These calculated values have been blurred a little, so none is exact

formula, space group, system, functional, remark, result
4H-SiC, -, Oᵢ-Hᵢ complex, approximate HSE06, -, Eb (energy cost of separating the pair) for (Hᵢ–Oᵢ)⁻ from Hᵢ⁻ + Oᵢ⁰ 1.12 eV
α-Al₂O₃, -, Zr_{Al}-Mg_{Al} complex, approximate HSE06, -, Eb (energy cost of separating the pair) for (Mg_{Al}–Zr_{Al})⁰ from Mg_{Al}⁻ + Zr_{Al}⁺ -0.01 eV
monoclinic ZrO₂, No. 14, N_{O}-N_{O} complex, approximate HSE06, -, Eb (energy cost of separating the pair) for (N_{O}–N_{O})²⁺ from N_{O}⁺ + N_{O}⁺ 3.38 eV
rutile (TiO₂), -, V_{Ti}-Nb_{Ti} complex, approximate HSE06, sensitive to the host's soft mode; the host may rearrange around Nb_Ti–v_Ti(+1); the host may rearrange around v_Ti(0), Eb (energy cost of separating the pair) for (Nb_{Ti}–V_{Ti})⁺ from Nb_{Ti}⁺ + V_{Ti}⁰ 0.37 eV
alpha-GaN, -, Be_{Ga}-Al_{Ga} complex, approximate HSE06, -, Eb (energy cost of separating the pair) for (Al_{Ga}–Be_{Ga})⁻ from Al_{Ga}⁰ + Be_{Ga}⁻ -0.23 eV
ordered Hf₀.₅Zr₀.₅O₂, No. 7, "Oᵢ-Ta_{Hf} complex, ordered alloy structure", approximate HSE06, the host may rearrange around Ta_Hf–O_i(0), Eb (energy cost of separating the pair) for neutral pair from neutral constituents 2.48 eV
α-quartz SiO₂, No. 154, Mg_{Si}-C_{O} complex, approximate HSE06, C_O–Mg_Si(-3) may not be converged, Eb (energy cost of separating the pair) for (C_{O}–Mg_{Si})³⁻ from C_{O}⁻ + Mg_{Si}²⁻ -2.13 eV
alpha-Ge, -, Fᵢ-Bi_{Ge} complex, approximate HSE06, -, Eb (energy cost of separating the pair) for EF at the VBM 0.39 eV
wurtzite AlN, No. 186, Zn_{Al}-Ca_{Al} complex, approximate HSE06, -, Eb (energy cost of separating the pair) for (Ca_{Al}–Zn_{Al})⁺ from Ca_{Al}⁺ + Zn_{Al}⁰ 0.46 eV
InGaZnO₄, No. 10, "V_{Ga}-Hf_{In} complex, ordered alloy structure", approximate HSE06, Hf_In–v_Ga can rearrange into a lower defect; the host may rearrange around v_Ga(0); v_Ga can rearrange into a lower defect, Eb (energy cost of separating the pair) for neutral pair from neutral constituents 1.83 eV
rhombohedral LaAlO3, R-3c, Mg on Al's site next to a vacancy of O, approximate HSE06, -, Eb (energy cost of separating the pair) for EF at midgap 0.6 eV
Si-I, -, V_{Si}-Ge_{Si} complex, approximate HSE06, the host may rearrange around Ge_Si–v_Si(-2); the host may rearrange around v_Si(-2), Eb (energy cost of separating the pair) for (Ge_{Si}–V_{Si})²⁻ from Ge_{Si}⁰ + V_{Si}²⁻ 0.51 eV
ZrSiO₄, No. 141, P_{Si}-F_{O} complex, approximate HSE06, -, Eb (energy cost of separating the pair) for EF at midgap -1.34 eV
cubic Y2O3, Ia-3, Hf on Y's site next to N on O's site, approximate HSE06, -, Eb (energy cost of separating the pair) for (Hf_{Y}–N_{O})⁻ from Hf_{Y}⁰ + N_{O}⁻ 0.42 eV
zircon-type HfSiO₄, -, Al_{Si}-Al_{Si} complex, approximate HSE06, -, Eb (energy cost of separating the pair) for (Al_{Si}–Al_{Si})⁰ from Al_{Si}⁰ + Al_{Si}⁰ 0.95 eV
h-BN, -, Mg_{B}-Mg_{B} complex, approximate HSE06, the host may rearrange around Mg_B–Mg_B(+1); Mg_B–Mg_B can rearrange into a lower defect, Eb (energy cost of separating the pair) for (Mg_{B}–Mg_{B})⁺ from Mg_{B}⁰ + Mg_{B}⁺ 3.02 eV
zinc-blende InP, No. 216, Se_{P}-S_{P} complex, approximate HSE06, -, Eb (energy cost of separating the pair) for EF at midgap 0.56 eV
alpha-SnO, No. 129, V_{O}-Ga_{Sn} complex, approximate HSE06, -, Eb (energy cost of separating the pair) for neutral pair from neutral constituents 0.44 eV
monoclinic Ga₂O₃, -, V_{O}-N_{O} complex, approximate HSE06, -, Eb (energy cost of separating the pair) for neutral pair from neutral constituents 0.54 eV
HfO₂, No. 29, Si_{Hf}-N_{O} complex, approximate HSE06, some electrons of N_O–Si_Hf(-3) may be the host's own, Eb (energy cost of separating the pair) for (N_{O}–Si_{Hf})³⁻ from N_{O}⁻ + Si_{Hf}²⁻ -0.24 eV
hexagonal La₂O₃, No. 164, Zr_{La}-Y_{La} complex, approximate HSE06, -, Eb (energy cost of separating the pair) for (Y_{La}–Zr_{La})⁺ from Y_{La}⁰ + Zr_{La}⁺ 0.1 eV
MgO, Fm-3m, Al on Mg's site next to B on Mg's site, approximate HSE06, Al_Mg–B_Mg(-3) can rearrange into a lower defect; Al_Mg–B_Mg(-3) has rearranged away from the named sites; the host may rearrange around Al_Mg–B_Mg(-3); some electrons of Al_Mg–B_Mg(-3) may be the host's own; Al_Mg–B_Mg can rearrange into a lower defect; some electrons of B_Mg(-2) may be the host's own, Eb (energy cost of separating the pair) for (Al_{Mg}–B_{Mg})³⁻ from Al_{Mg}⁺ + B_{Mg}²⁻ + 2 e⁻ 1.9 eV
zinc-blende GaAs, -, Te_{As}-Ga_{As} complex, approximate HSE06, -, Eb (energy cost of separating the pair) for (Ga_{As}–Te_{As})⁺ from Ga_{As}⁰ + Te_{As}⁺ 0.05 eV
diamond (C), -, O_{C}-Mg_{C} complex, approximate HSE06, -, Eb (energy cost of separating the pair) for (Mg_{C}–O_{C})²⁻ from Mg_{C}²⁻ + O_{C}⁰ 4.31 eV